Properties predicted by machine learning (not first-principles results)

Calculations on Y2Pt3MgSn4 [Pmn21] with ML-r²SCAN yield a free-carrier plasma frequency of 3.8 eV.

Calculations on YAgZn10 [Pmmm] with ML-r²SCAN yield a free-carrier plasma frequency of 5.1 eV.

With ML-r²SCAN, we obtain for tetragonal Ag4Se5U [I4/m, No. 87] a free-carrier plasma frequency of 1.6 eV.

Calculations on orthorhombic HoInSn [Pnma, No. 62] with ML-r²SCAN yield a free-carrier plasma frequency of 3.1 eV.